A fitted model's guesses for known or invented materials (not simulated directly)

Q: What does ML-r²SCAN give for Pt9Cu17Al (R-3)?
A: The ΔHf is -0.20 eV atom⁻¹.

Q: What does ML-r²SCAN give for CdBePF (P4/nmm, tetragonal)?
A: The clamped-ion permittivity ε∞ computed with the r2SCAN functional is 6.88.

Q: What does ML-r²SCAN give for SrVO3 deposited on GaSb(001)?
A: The specific interfacial energy is -0.40 J/m².

Task: estimate the ML-HSE result for CrBa24Si7O40 (I-4m2, tetragonal).
Answer: estimated band gap 3.56 eV

Task: estimate the ML-r²SCAN result for Ca5In10Se10S6O4 (Cc).
Answer: shear modulus 17.6 GPa

Task: estimate the ML-r²SCAN result for GdTlSe2 (P63/mmc, hexagonal).
Answer: static dielectric constant ε0 21.8

Q: What does ML-r²SCAN give for C16H12BrN (C2, monoclinic) (remark: without LO-TO splitting)?
A: The highest phonon wavenumber at q = 0 (without LO–TO splitting) is 3178 cm⁻¹.

Q: What does ML-r²SCAN give for MnSc2Se4 (C2/m) (at 300 K)?
A: The lattice contribution to thermal conductivity in the isotopically pure limit is 2.66 W/m·K.

Q: What does ML-r2SCAN with HSE06 band edges give for YGa deposited on N-terminated diamond(001) (remark: this method failed a lab check)?
A: The n-type Schottky barrier is 3.43 eV.

Q: What does ML-HSE06+SOC give for Al0.3125Ga0.6875As/ZnS0.5Se0.25Te0.25 on GaAs(110) (remark: this method failed a lab check)?
A: The conduction-band offset (ZnS0.5Se0.25Te0.25 minus Al0.3125Ga0.6875As) is -0.16 eV.

Q: What does ML-r2SCAN+rVV10 with HSE06 band edges give for the TiSi2(111) [Fddd]/cubic SrS(100) interface (remark: this method failed a lab check)?
A: The n-type Schottky barrier is 1.36 eV.

Task: estimate the ML-r2SCAN+rVV10 result for the TiSe2–WS2 monolayer interface.
Answer: unrelaxed interfacial cleavage energy 0.28 J/m²

Q: What does ML-r²SCAN give for Au2Cu2Pt (Cmmm, orthorhombic)?
A: The estimated band gap is 0.00 eV.

Task: estimate the ML-r2SCAN+rVV10 with HSE06 band edges result for the hexagonal YGa2(10-11)/tetragonal BaTiO3(110) interface (remark: this method failed a lab check).
Answer: n-type Schottky barrier 0.02 eV

Task: estimate the ML model of the study of a defect (r2SCAN, against HSE06's band edges) result for hydrogen at an interstitial site in Al2Sr3O6 (I4/mmm, tetragonal) (remark: further charges may be stable).
Answer: E_form (mid-gap Fermi level, growth conditions favoring the defect) 1.10 eV

Task: estimate the ML-r2SCAN+rVV10 result for BiCaSr2N (P4/mmm, tetragonal).
Answer: mh 0.269 m_e

Task: estimate the ML-r²SCAN result for Ir-B-Nb metallic glass (19 at.% B and 6 at.% Nb, balance Ir) (remark: a learned potential made the glass; the modulus is about 15% above a fully relaxed glass's).
Answer: Young modulus 182 GPa

Task: estimate the ML-r²SCAN result for Y4GeAsTe2 (P2/m, monoclinic).
Answer: estimated band gap 0.00 eV

Task: estimate the ML-r²SCAN result for crystalline NiTaC2/a-HfO2, interfacial oxygen 4.5 nm⁻² (remark: a learned potential made the glass).
Answer: work of separation with slabs frozen at the interface geometry 3.08 J/m²

Task: estimate the ML-r2SCAN with HSE06 band edges result for antisite fluorine on the sulfur sublattice in YSF (P21/m, monoclinic) (remark: further charges may be stable).
Answer: (+1/0) thermodynamic transition level above the valence band edge 3.38 eV

Task: estimate the ML-HSE06+SOC result for the AlP0.625Sb0.375/In0.6875Al0.125Ga0.1875As heterojunction, coherently strained to (001)-oriented In0.9375Ga0.0625P (remark: this method failed a lab check).
Answer: conduction-band offset (In0.6875Al0.125Ga0.1875As minus AlP0.625Sb0.375) -0.46 eV

Q: What does ML-r2SCAN+U give for ReCr2O6 (P42/mnm, tetragonal)?
A: The estimated band gap is 0.33 eV.

Q: What does ML-r²SCAN give for V2B3 deposited on InAlAs2(001)?
A: The specific interfacial energy is 1.94 J/m².

Q: What does ML-r²SCAN give for a (0 2 1)-oriented PbMn2 surface (Cmcm, orthorhombic)?
A: The surface formation energy is 0.70 J/m².